Surrogate-model predictions

crystal, symmetry, case, functional, result
wurtzite aluminum nitride, -, pair made of a substitutional tantalum impurity at the aluminum site and a substitutional tungsten impurity at the aluminum site, estimated HSE06, binding energy Eb for neutral pair from neutral constituents (positive means attraction) 1.26 eV
alpha-gallium(III) nitride, -, pair made of a substitutional carbon impurity at the gallium site and interstitial fluorine, ML-predicted HSE06, binding energy Eb for (C(Ga)–F(i))^•• from C(Ga)^• + F(i)^• (positive means attraction) 1.43 eV
ordered Hf0.5Zr0.5O2, Pc, "pair made of a substitutional lithium impurity at the zirconium site and a substitutional scandium impurity at the hafnium site, an ordered alloy", surrogate HSE06, binding energy Eb for (Li(Zr)–Sc(Hf))^× from Li(Zr)^× + Sc(Hf)^× (positive means attraction) 1.02 eV
diamond cubic silicon, Fd-3m, pair made of a substitutional sulfur impurity and interstitial cobalt, surrogate HSE06, binding energy Eb for (S(Si)–Co(i))^× from S(Si)^× + Co(i)^× (positive means attraction) 0.98 eV
4H-SiC, P63mc, B on C's site next to interstitial F, surrogate HSE06, binding energy Eb for neutral pair from neutral constituents (positive means attraction) 3.18 eV
zinc-blende indium(III) phosphide, -, pair made of a substitutional zinc impurity at the indium site and interstitial carbon, ML-HSE06, binding energy Eb for (Zn(In)–C(i))^× from Zn(In)′ + C(i)^• (positive means attraction) 0.9 eV
zinc-blende GaAs, F-43m, Hf on Ga's site next to W on Ga's site, ML-HSE06, binding energy Eb for neutral pair from neutral constituents (positive means attraction) 0.51 eV
rutile stannic oxide, -, pair made of a substitutional lithium impurity at the tin site and interstitial lithium, surrogate HSE06, binding energy Eb for (Li(Sn)–Li(i))^• from Li(Sn)^× + Li(i)^• (positive means attraction) 0.93 eV